Rough figures, taken from calculations and perturbed at random.

The approximate r2SCAN+rVV10 with HSE06 band edges prediction for the conduction offset (film less substrate) of P63/mmc MoS2(0001) on R-3c Cr2O3(0001) is about -2.19 eV.
For the activation energy of diffusion of diffusion of the Cu_Mo-V_Mo complex in bcc molybdenum (Im-3m, cubic), approximate r²SCAN yields 4.34 eV.
Checked the approximate r²SCAN activation energy of diffusion for diffusion of the Ga_W-V_W complex in bcc tungsten (Im-3m, cubic) and got 5.57 eV.
For the work of separation of Pmc21 AlInN2(100) [wurtzite (11-20)] on Pnma LaYO3(110), approximate r2SCAN+rVV10 yields about 2.1 J/m².
For reference, the approximate r²SCAN partition energy (inside AlAs less inside GaAs) for a substitutional Sc impurity (Al or Ga site) at the AlAs/GaAs(001) interface (1.56×10¹⁴ per cm²) is about -0.2 eV.
The value we adopt for the approximate r²SCAN unrelaxed work of separation of Ta on amorphous ZrO2 (remark: a learned potential made the glass) is about 4.0 J/m².
Entry for Na in an interfacial interstitial site of the Ge-on-Si(001) heterostructure (1.69×10¹⁴ per cm²): approximate HSE segregation energy (from the interior of Si) = about -0.3 eV.
Property: hole barrier from the lower sheet into the upper; system: a BN/PtSeTe van der Waals heterostructure (remark: this method failed a lab check: barrier for holes); approximate r2SCAN+rVV10 with HSE06 band edges value: about 1.55 eV.
Question: For interstitial He (He_i) diffusion in bulk 2H-tungsten disulfide (P63/mmc, hexagonal, neutral charge state), what is the migration barrier (within the (0 0 1) plane) in approximate HSE? Answer: 0.4 eV.
The value we adopt for the approximate r²SCAN segregation energy (from the interior of Al0.25Ga0.75As) of H as an interstitial at the interface of Al0.25Ga0.75As on GaAs(001) (1.56×10¹⁴ per cm²) is -0.1 eV.
Turning to the Ge-site P impurity in the amorphous overlayer of Ti0.50(Si,Ge)0.50/Si0.5Ge0.5 contact sample #4 (site #6, neighbors Ti ×7, Ge ×1, Si ×1), the approximate r2SCAN (VASP, relaxed, k points: 4) shift of the electron barrier amounts to about 0.10 eV.
If you need the binding energy (positive if they attract) (Be_B(0) + C_N(0) → Be_B–C_N(0)) for a Be-for-B substitution next to a C-for-N substitution in h-boron nitride, approximate r²SCAN gives about -0.31 eV.
Note that the approximate r²SCAN migration barrier (along [0 0 1]) for interstitial Ni (Ni_i) diffusion in zircon-type hafnium silicate (I41/amd, tetragonal, 2+ charge state, unpaired electrons: 2) is about 0.88 eV.
In the case of a Ti-for-Hf substitution next to the H interstitial in baddeleyite-type hafnium oxide, the binding energy (positive if they attract) (Ti_Hf(-1) + H_i(+1) → Ti_Hf–H_i(0)) from approximate PBE0 is about 0.3 eV.
For a system consisting of Na in an interfacial interstitial site of the Ge-on-Si(001) heterostructure (1.69×10¹⁴ per cm²), the approximate HSE energy relative to the main interface site (as an interstitial, in the interior of Ge) is about 0.0 eV.
Density functional theory with approximate r²SCAN puts the lowest energy found relative to the nearest pair (charge -2, 3.9 Å apart) for a B-for-Si substitution next to a C-for-N substitution in sinoite (disilicon dinitride oxide) (remark: B_Si–C_N can rearrange into a lower defect) at about -0.59 eV.
The migration barrier (along [0 1 0]) that approximate HSE assigns to interstitial N (N_i) diffusion in β-gallium oxide (C2/m, monoclinic, 1+ charge state, unpaired electrons: 2) (remark: If the spin changes on the way, to 0 unpaired electrons, the barrier in r2SCAN could be as low as 1.16 eV, or lower if opposite spins part; If the spin changes on the way, to 0 unpaired electrons, the barrier in HSE06 could be as low as 1.17 eV, or lower if opposite spins part; In r2SCAN, in the smaller cell, this record's own spin lies at only 1.11 eV at the highest saddle of the path with 0 unpaired electrons) is 1.7 eV.
Estimated electron barrier for the interface between Al (001) and BN (0001) (layered boron nitride type) (approximate r2SCAN+rVV10 with HSE06 band edges): about 3.4 eV.
